Machine-learning estimates, not calculations

formula & case & method & diffusion barrier [eV] \\
\hline
silicon & B on Si moving with a neighbouring V_Si in charge state -2 & estimated r2SCAN & 2.19 \\